Formula & Symmetry & System & Functional & Work function [eV] \\
\hline
Y5Cu2O12 & C2/m & (010) surface & ML-r²SCAN & 4.61 \\
(100) La$_{3}$Y$_{6}$CoNi$_{40}$P$_{12}$ surface & C2/m, no. 12 & - & ML-r²SCAN & 3.74 \\